Machine-learning estimates for possibly hypothetical materials.

AgBaInF$_{6}$ (P1, No. 1) by ML-r²SCAN => phonon band center 210 cm^-1
Sr$_{3}$Bi(LaO$_{3}$)$_{3}$ (R$\bar{3}$, No. 148) by ML-r²SCAN => phonon band center 232 cm^-1